At the ML model of a learned potential level, glassy Ga5Si29Te47Se19 (at.%) shows a mass per unit volume of 4.04 g/cm3.
At the ML-r²SCAN level, Rb2BiGaO4 [Pmn2_1, orthorhombic] shows a rigidity modulus of 15.1 GPa.
According to ML-r2SCAN with HSE06's shift, amorphous La56Se44 oxide (remark: a learned potential made the glass; this method failed a lab check) has a predicted optical band gap E_g from the Tauc plot of 4.78 eV.
At the ML-r2SCAN+rVV10 with HSE06 band edges level, P63/mmc TiSe(10-10) on P4/nmm BiOCl(001) (remark: this method failed a lab check) shows an n-type Schottky barrier height of -0.38 eV.
According to ML-HSE, Li2InFeO4 [P1] has a predicted band-gap energy of 3.87 eV.
At the ML-HSE level, YNbRh2Sb2 [Pmn2_1, orthorhombic] shows a predicted band-gap energy of 1.10 eV.
According to ML-r²SCAN, the (10-10) face of La6Ir5 [P-31c, trigonal] has an electron work function of 2.44 eV.
According to ML-r²SCAN, Ti6RuIr [P4/m, tetragonal] has a predicted band-gap energy of 0.00 eV.
At the ML-r²SCAN level, SrV2O6 [P21/c] shows an ε_s of 30.8.
At the ML-r²SCAN level, V4ZrMo [C2/m, monoclinic] shows an E_form of 0.02 eV atom⁻¹.
At the ML-r2SCAN+rVV10 level, C5H5ClN4 [Cmce, orthorhombic] shows a K_0 of 15.6 GPa.
At the ML-r2SCAN with hybrid band edges level, amorphous Ca2Y2O5 on top of 1L MoS2 (remark: a learned potential made the glass; this method failed a lab check) shows a conduction band offset E_c(Ca2Y2O5) − E_c(MoS2) of 3.35 eV.
At the ML-r²SCAN level, ZrRh4Zn3 [P4/mmm, tetragonal] shows a K_0 of 192 GPa.
According to ML-r2SCAN+rVV10 with HSE06 band edges, Bi2Te3(0001) with a PdGa(110) overlayer (remark: this method failed a lab check) has an n-type Schottky barrier height of -0.65 eV.
At the ML-r2SCAN+rVV10 with HSE06 band edges level, rhombohedral InSe(0001) grown on GaS(0001) shows a valence band offset E_v(InSe) − E_v(GaS) of 0.45 eV.
According to ML-r2SCAN with HSE06 band edges, a ScGe/Si(100) Schottky contact (remark: this method failed a lab check) has an n-type Schottky barrier height of 0.16 eV.
According to ML-r²SCAN, the (01-15) surface of K2CeTe3O12 [R-3m] (from the bulk band edges) has a valence band maximum below the vacuum level of 6.93 eV.
At the ML-r2SCAN+rVV10 level, CsSrMgI3Cl2 [R32, rhombohedral] shows an E_form of -1.97 eV atom⁻¹.
According to ML-r2SCAN+rVV10 with HSE06 band edges, a Cu dopant on a Sr site in Sr4Sb2O [I4/mmm, tetragonal] (at the allowed chemical potentials that minimize its formation energy) (remark: further charges may be stable) has a formation energy (E_F = E_g/2) of 1.39 eV.
At the ML-r2SCAN with hybrid band edges level, amorphous Sc0.8B0.2O1.5 on top of GaN (remark: a learned potential made the glass; this method failed a lab check) shows a conduction band offset E_c(Sc0.8B0.2O1.5) − E_c(GaN) of 2.17 eV.
According to ML-r²SCAN, melt-quenched amorphous Co97Zr3 (at.%) (remark: a learned potential made the glass; the modulus is about 15% above a fully relaxed glass's) has a Young modulus of 157 GPa.
At the ML-RPBE level, the (100) face of TiN (titanium(III) nitride) [Fm-3m, cubic] shows a DFT (RPBE) adsorption energy for O* of -0.33 eV.
At the ML-r²SCAN level, Cr and Zn on each other's sites in ZnCr2Se4 [Fd-3m] (charge: 0) shows a formation energy of a pair of neighbouring anti-site defects of 1.95 eV.
At the ML-r²SCAN level, the (110) face of Ga6Pd23 [Fm-3m, cubic] shows a surface energy γ of 1.53 J/m².